Within ML-r²SCAN+rVV10 and r²SCAN, SeSiTe in No. 14 is found to have an absolute infrared intensity of the most intense band of 344 km/mol.
Within ML-r²SCAN+rVV10 and r²SCAN, Ga2(HF2)(SbF6)F2 in P-1 is found to have an absolute infrared intensity of the most intense band of 1053 km/mol.
Bi2SSe2 in R-3m was studied in ML-r²SCAN+rVV10 and r²SCAN, where its absolute infrared intensity of the most intense band equals 2421 km/mol.
Within ML-r2SCAN meta-GGA, BiLa3O6 in No. 199 is found to have an absolute infrared intensity of the most intense band of 2290 km/mol.
CaS4SnZn in No. 82 was studied in ML-r²SCAN+rVV10 and r²SCAN, where its absolute infrared intensity of the most intense band equals 620 km/mol.
As2BrKO6Sb2 in No. 2 was studied in ML-r²SCAN+rVV10 and r²SCAN, where its absolute infrared intensity of the most intense band equals 1943 km/mol.
Pb5V3O13 in P63/m was studied in ML-r²SCAN and HSE06, where its absolute infrared intensity of the most intense band equals 6271 km/mol.
Within ML-r2SCAN meta-GGA, B4GeO14SiSr2Zn2 in No. 2 is found to have an absolute infrared intensity of the most intense band of 2993 km/mol.